Approximate values: calculated results with some random noise added.

In the case of H_i–N_O in IGZO (P2/m, monoclinic, an ordered alloy) (remark: N_O–H_i(+5) may not be converged), the metastable (5+/4+) thermodynamic transition level below the conduction band edge from approximate hybrid DFT (HSE06) is about 2.3 eV.
Density functional theory with approximate hybrid DFT (HSE06) puts the metastable (-/2-) thermodynamic transition level below the conduction band edge for F_i–As_Si in α-quartz silica (remark: the host may rearrange around As_Si–F_i(-2)) at 2.25 eV.
The table lists the approximate hybrid DFT (HSE06) metastable (-/2-) thermodynamic transition level below the conduction band edge for Vac_La–Mg_Al in rhombohedral perovskite lanthanum aluminate as about 4.0 eV.
Note that the approximate hybrid DFT (HSE06) metastable (0/-) thermodynamic transition level below the conduction band edge for H_i–Y_Al in wurtzite aluminum nitride (P6_3mc, hexagonal) is 3.33 eV.
